Values estimated by a neural network for real and hypothetical materials:

[ML-r2SCAN+rVV10] Bi2TeSe2 in R3m, (01-12) surface: ionization potential (IP) = 5.30 eV
[ML-r2SCAN+rVV10] C15H9Cl2NO3 in P-1, (011) surface: ionization potential (IP) = 5.70 eV
[ML-r2SCAN] orthorhombic AcP5O14 (010) surface in Pnma: ionization potential (IP) = 8.83 eV
[ML-r2SCAN+U] monoclinic CaTa2O6 (10-1) surface in C2/m: ionization potential (IP) = 7.11 eV